Predictions of a model fitted to DFT for known or invented materials

Task: estimate the ML-r²SCAN+rVV10 result for amorphous Zr86Ti8Ca6 oxide (remark: a learned potential made the glass).
Answer: formation energy -3.64 eV per atom

Task: estimate the ML-r²SCAN+rVV10 result for melt-quenched amorphous Hf0.58Zr0.33La0.09O1.955 (remark: a learned potential made the glass).
Answer: formation energy -3.72 eV per atom

Q: What does ML-r²SCAN+rVV10 give for melt-quenched amorphous LaOxNy (O:N = 24:76) (remark: a learned potential made the glass)?
A: The formation energy is -1.95 eV per atom.

Task: estimate the ML-r²SCAN+rVV10 result for amorphous Ba71Al29 oxynitride with 50% N (remark: a learned potential made the glass).
Answer: formation energy -1.95 eV per atom

Task: estimate the ML-r2SCAN result for a-Fe0.48Co0.18P0.34 (remark: a learned potential made the glass).
Answer: formation energy -0.22 eV per atom

Q: What does ML-r2SCAN give for a-Fe0.86Ti0.08Mo0.06 (remark: a learned potential made the glass)?
A: The formation energy is 0.14 eV per atom.

Task: estimate the ML-r²SCAN+rVV10 result for amorphous Pb51Ga49 oxide (remark: a learned potential made the glass).
Answer: formation energy -1.64 eV per atom

Q: What does ML-r²SCAN+rVV10 give for melt-quenched amorphous In0.14Te0.09Se0.51S0.26 (remark: a learned potential made the glass)?
A: The formation energy is -0.15 eV per atom.

Task: estimate the ML-r2SCAN result for melt-quenched amorphous Ga0.05Si0.84B0.11 (remark: a learned potential made the glass).
Answer: formation energy 0.26 eV per atom

Q: What does ML-r2SCAN give for a-Co0.62Zr0.2As0.18 (remark: a learned potential made the glass)?
A: The formation energy is -0.25 eV per atom.

Task: estimate the ML-r²SCAN+rVV10 result for melt-quenched amorphous SiTiOxNy (Si:Ti = 85:15, O:N = 86:14) (remark: a learned potential made the glass).
Answer: formation energy -2.68 eV per atom

Task: estimate the ML-r2SCAN result for a-Mo0.72Ta0.12B0.16 (remark: a learned potential made the glass).
Answer: formation energy 0.13 eV per atom

Task: estimate the ML-r²SCAN+rVV10 result for melt-quenched amorphous Ge0.46Sb0.38S0.16 (remark: a learned potential made the glass).
Answer: formation energy 0.07 eV per atom

Q: What does ML-r²SCAN+rVV10 give for melt-quenched amorphous Zr0.52La0.48O1.76 (remark: a learned potential made the glass)?
A: The formation energy is -3.73 eV per atom.

Q: What does ML-r²SCAN+rVV10 give for melt-quenched amorphous ZrTiOxNy (Zr:Ti = 86:14, O:N = 74:26) (remark: a learned potential made the glass)?
A: The formation energy is -3.08 eV per atom.

Task: estimate the ML-r²SCAN+rVV10 result for melt-quenched amorphous Al0.42Hf0.24Zr0.2Sn0.14O1.79 (remark: a learned potential made the glass).
Answer: formation energy -3.21 eV per atom

Q: What does ML-r²SCAN+rVV10 give for melt-quenched amorphous Ge0.18Sb0.41Te0.41 (remark: a learned potential made the glass)?
A: The formation energy is 0.07 eV per atom.

Q: What does ML-r²SCAN+rVV10 give for melt-quenched amorphous W0.84Y0.16O2.76 (remark: a learned potential made the glass)?
A: The formation energy is -2.45 eV per atom.

Q: What does ML-r2SCAN give for a-Fe0.65Ta0.14B0.21 (remark: a learned potential made the glass)?
A: The formation energy is 0.01 eV per atom.

Q: What does ML-r²SCAN+rVV10 give for amorphous Nb61Ti28Zn11 oxide (remark: a learned potential made the glass)?
A: The formation energy is -2.89 eV per atom.

Task: estimate the ML-r²SCAN+rVV10 result for melt-quenched amorphous Sn0.85Zn0.09Si0.06O1.91 (remark: a learned potential made the glass).
Answer: formation energy -1.79 eV per atom

Q: What does ML-r2SCAN give for a-Fe0.56Nb0.17B0.27 (remark: a learned potential made the glass)?
A: The formation energy is -0.04 eV per atom.

Q: What does ML-r²SCAN+rVV10 give for melt-quenched amorphous HfLaScAlOxNy (Hf:La:Sc:Al = 29:29:22:20, O:N = 69:31) (remark: a learned potential made the glass)?
A: The formation energy is -3.00 eV per atom.

Q: What does ML-r²SCAN+rVV10 give for melt-quenched amorphous Ga0.15Ge0.28Te0.13Se0.44 (remark: a learned potential made the glass)?
A: The formation energy is -0.27 eV per atom.